A fitted model's guesses for materials that may not exist (not calculations):

Al3GaSn (P2_1/m) / ML-DFT (r2SCAN) / unscreened plasma frequency: 7.76 eV